Estimates, from a fitted model

For each compound: ML-estimated bandgap [eV]; ML-estimated characteristic Debye temperature [kelvin]
hexagonal La2.97Y0.03CuSiSe7 (space group P63) = 2.11 239
Nd7.6Eu0.4I2O11 = 3.12 297
Mg0.08Mn0.92Se = 2.89 226
RbInTe2 = 1.88 141
CdHgTeBr = 2.10 115
InGa2S4Cl = 2.82 243
K1.9Li0.1O = 2.93 293
Ti4Pb0.99Sr0.01O9 = 2.92 502
CsHo2Ag3Se5 = 1.78 191
RbCuSiSe3 = 2.10 187
FeCo2I2O11 = 1.89 372
Ce0.86Er0.14O1.925 = 3.14 445
EuLiTaS4 = 1.59 244
CsMgBO3 = 6.04 311
Cu0.1Cs0.9GaO2 = 2.97 269
Cs2Nb0.95Ta0.05CuSe4 = 2.17 144
Na3BiTe3 = 1.04 153
La0.65Lu0.35As = 0.39 274
Mg0.989Ag0.011Te = 3.51 197
Al0.77In0.23As0.8Sb0.2 (space group F-43m) = 1.72 320
LiYS2 = 3.60 353
NaMoS2 = 1.18 395
RbFeP = 0.64 235
Lu5GaTe9 = 0.84 178